Estimates from a network trained on simulations for known or invented materials:

| crystal | space group | method | cohesive energy Ec including the spin-orbit interaction [eV atom⁻¹] |
|---|---|---|---|
| TlSrSbI6 | #149 | ML-r2SCAN+rVV10 | 2.41 |
| Li3V7ZnCd3Ag18 | #123 | ML-r2SCAN | 3.01 |
| YTi6Be2SnGe2 | #147 | ML-r2SCAN | 4.64 |
| yttrium tin iridium selenide (Y4Sn8Ir7Se) | #65 | ML-r2SCAN | 5.06 |
| calcium lanthanum tin carbide (CaLa2SnC) | #123 | ML-r2SCAN | 4.67 |
| intermetallic Ag5Au2Ga2 | #64 | ML-r2SCAN | 3.06 |
| intermetallic Ca2RuIn | #225 | ML-r2SCAN | 3.25 |
| LiMgZnF6 | P42nm | ML-r2SCAN | 3.93 |